According to ML-r2SCAN meta-GGA, a neutral Cs vacancy in Fe9Cs15S32 [C2/m] (Cs-rich) has a defect formation enthalpy ΔHf of 3.1 eV. At the ML-HSE06 hybrid DFT level, Al on Zn's site in MgZn2O3 [Imm2] (remark: further charges may be stable) shows a (0/+1) defect level above the top of the valence band of 3.2 eV.